Machine-learning estimates, not calculations

formula; functional; work of separation per unit area [J/m2]
TmAu(110) grown on HfSi(210); ML-estimated r²SCAN+rVV10; 2.44